amorphous Ge52Sb18Zr18Fe12
functional: ML-r2SCAN with HSE06's shift
remark: a learned potential made the glass; this method failed a lab check
predicted Tauc bandgap E_g: 1.35 eV

amorphous Sb28Ge10Se62
functional: ML-r2SCAN with HSE06's shift
remark: a learned potential made the glass; this method failed a lab check
predicted Tauc bandgap E_g: 1.55 eV

amorphous Se36Al33Sb23As8
functional: ML-r2SCAN with HSE06's shift
remark: a learned potential made the glass; this method failed a lab check
predicted Tauc bandgap E_g: 1.32 eV

amorphous SiO2-B2O3-Li2O (molar ratio 71:16.1:12.9)
functional: ML-r2SCAN with HSE06's shift
remark: a learned potential made the glass; this method failed a lab check
predicted Tauc bandgap E_g: 7.41 eV